Machine-learning estimates, not calculations

crystal & space group & case & method & result \\
\hline
α-quartz SiO2 & - & 1NN complex of Y at a site normally held by Si with the Li interstitial & ML-HSE06 & binding energy for E_F pinned at mid-gap 1.51 eV \\
β-Si3N4 & - & interstitial Zn atoms in the 0 charge state & ML-r2SCAN & migration energy 0.1 eV \\
Cu & Fm-3m & Cl migration by the vacancy mechanism, fcc, on Cu's site, paired with a vacancy of Cu & ML-predicted r2SCAN & rate-limiting migration barrier 0.77 eV \\
monoclinic HfO2 & P21/c & Sc on Hf's site next to interstitial vanadium (V, which isn't a vacancy) & ML-predicted hybrid DFT (HSE06) & binding energy (positive if they attract) (Sc_Hf(-1) + vanadium_i(+3) → Sc_Hf–vanadium_i(+2)) 1.14 eV \\
3C-SiC & - & interstitial Ru atom in charge state 0 & ML-r2SCAN & migration barrier 2.66 eV \\
theta-Al2O3 & - & N on O's site next to Te on O's site & surrogate HSE06 & binding energy (positive if they attract) (N_O(+2) + Te_O(+3) → N_O–Te_O(+5)) 0.71 eV \\
fluorite CaF2 & - & Ca_F-Zn_Ca complex & ML-HSE06 & binding energy of the neutral pair 2.25 eV \\
bixbyite Sc2O3 & - & substitutional Zn on the Sc site with the Y-on-Sc substitution as its nearest neighbour & estimated HSE06 & fixed-charge binding energy (q = -3) 0.27 eV \\